Machine-learning estimates for possibly hypothetical materials (not simulated directly):

ordered Sn0.5Ge0.5Se0.5S0.5 [Pmc2_1] / ML-HSE / electronic permittivity: 12